These calculated values have been blurred a little, so none is exact.

Using approximate DFT (r2SCAN), we find that the migration energy for two-dimensional diffusion in the (0 0 1) plane for Mo interstitial migration in lanthana (P-3m1, No. 164, hexagonal, charge state +6) is about 1.40 eV.
With exchange and correlation described by approximate r2SCAN+rVV10 with HSE06 band edges, the Schottky barrier height for electrons for a PdSi(011) contact on YCuO2(10-10) (remark: this method failed a lab check: a barrier's change between two metals on one substrate) is about 1.3 eV.
Going by approximate PBE0, the binding energy (positive means attraction) for (Hf_Al-Mg_Al)[0] from Hf_Al[+1] + Mg_Al[−1] for a defect pair of Mg substituting for Al and Hf substituting for Al (MgAl–HfAl) in rhombohedral LAO should be about 0.2 eV.
Our approximate hybrid DFT (HSE06) estimate of the binding energy (positive means attraction) for neutral defects for a defect pair of Mg substituting for Zn and Cl substituting for O (MgZn–ClO) in wurtzite zinc(II) oxide (P63mc, No. 186) is -0.30 eV.
The value we adopt for the approximate r2SCAN+rVV10 with HSE06 band edges electron barrier from MoSe2 into ZrNBr of ZrNBr/MoSe2 bilayer is about -0.8 eV.
